A fitted model's guesses for possibly hypothetical materials

compound & space group & theory & predicted band gap [eV] \\
\hline
SiGeAs2 & R-3m & ML-HSE & 0.00 \\
BeRu3S5F4 & P21 & ML-HSE & 1.55 \\
Na$_{3}$NpBr$_{6}$ (sodium neptunium bromide) & No. 148 & ML-HSE & 3.77 \\
K$_{2}$Ag$_{2}$ThSe$_{4}$ (potassium silver thorium selenide) & No. 119 & ML-HSE & 2.04 \\
Y$_{3}$GaGe$_{3}$ (yttrium gallium germanide) & No. 44 & ML-HSE & 0.00 \\
CsK$_{2}$Sc(PO$_{4}$)$_{2}$ & No. 164 & ML-HSE & 6.15 \\
Ta$_{2}$Co$_{2}$AlAs (tantalum cobalt aluminum arsenide) & No. 122 & ML-HSE & 1.45 \\
Al$_{3}$O$_{3}$(PO$_{4}$) & No. 160 & ML-DD-r2SCANH & 9.75 \\